ML-r2SCAN+rVV10 predicts that Fm3̄m cobalt disilicide (111)/F4̄3m indium antimonide (110) (remark: this method failed a lab check) has a work per unit area to separate the interface into two free surfaces of 1.20 J/m2.
ML-HSE06+SOC predicts that the junction between ZnCdTe (Zn fraction 0.3125) and In₀.₄₃₇₅Al₀.₅₆₂₅As₀.₁₂₅Sb₀.₈₇₅, pseudomorphic on In₀.₁₂₅Al₀.₈₇₅Sb(001) (remark: this method failed a lab check) has a valence band offset Ev(first layer) − Ev(second layer) of -0.38 eV.
ML-r2SCAN+rVV10 predicts that Ca₇Zr₆Zn₁₀Pd₅ [R3̄m] has a shear modulus G of 32.0 GPa.
an ML model of a learned potential predicts that non-crystalline Te₈₀Sn₁₃As₇ has a volumetric mass density of 5.89 g/cc.
ML-r²SCAN gives AgGa₂AsO₂ [C222] a predicted energy gap of 0.00 eV.
ML-r²SCAN predicts that Ca₄FeO₄N(1 1 0) surface [I4/mmm] has an E_surf of 0.77 J/m2.
ML-r2SCAN with HSE06 band edges gives a Rh₃Te₂ contact to F-terminated diamond (111) (remark: this method failed a lab check) an n-SBH of 1.14 eV.
ML-r2SCAN+rVV10 with HSE06 band edges gives P4₂/mnm dititanium nitride (111) on an I4̄2d copper indium diselenide (110) substrate (remark: this method failed a lab check) an n-SBH of -0.23 eV.
ML-r²SCAN predicts that iodine in nickel at 750 K has a GB segregation free energy of -1.31 eV.
ML-r²SCAN predicts that the Cu–Sn antisite pair in Na₉Cu₃Sn₂Mo₂Se₁₂S₄ [P2₁/m] (charge: 0) has a formation energy of a close antisite pair of 1.49 eV.
ML-r²SCAN gives Th2Zr3Mn6N2O19 [P3] a static dielectric constant κ of 26.7.
ML-r²SCAN predicts that the (10-1) surface of Pd3Zn [P1] has an E_surf of 1.57 J/m2.
ML-HSE gives N on Te's site in AgCuInGaTe4 [I-4] (remark: further charges may be stable) an acceptor level (0/−) above Ev of 0.03 eV.
ML-HSE predicts that K2Mo2O7 [P21/c] has a high-frequency relative permittivity of 3.28.
ML-r²SCAN gives a Nb₃Te contact to silicon (110), with interfacial In an energy per unit interface area of 0.54 J/m2.
ML-r²SCAN predicts that La2RhPdAs2 [P-6m2] has a shear modulus G of 35.9 GPa.
ML-r2SCAN+rVV10 gives Cu₃CsSe₄ [I4̄2m] a predicted energy gap of 0.00 eV.
ML-r2SCAN+rVV10 with HSE06 band edges predicts that Fm3̄m copper (100) on a P2₁/c Ba₃P₁₄ (010) substrate, fit 3 (remark: this method failed a lab check) has an n-SBH of 0.90 eV.
ML-r2SCAN with HSE06's shift gives non-crystalline Bi₂O₃-PbO (molar ratio 39.9:60.1) (remark: a learned potential made the glass; this method failed a lab check) a predicted Tauc gap of 2.83 eV.
ML-r2SCAN with HSE06's shift gives non-crystalline Al₀.₆₈La₀.₃₂O₀.₅₉N₀.₆₁ (remark: a learned potential made the glass; this method failed a lab check) a predicted Tauc gap of 3.77 eV.
ML-r²SCAN gives Mn₂SeO₆ [Pnnm] a hole effective mass mh* of 2.18 m_e.
ML-r2SCAN+rVV10 predicts that CsLaCd₂Sb₂O [P4/nmm] has an enthalpy of formation of -1.26 eV per atom.
ML-r2SCAN+rVV10 gives Cu₄Sn₂Ge₃Te₆S₃(2̄ 1 2) surface [P1̄] (from the bulk band edges) a valence band maximum below the vacuum level of 4.95 eV.
ML-r2SCAN+rVV10 with HSE06 band edges gives Fm3̄m palladium (100) on a R3̄m RbErO₂ (101̄4) substrate (remark: this method failed a lab check; 4f levels left out) an n-SBH of 2.67 eV.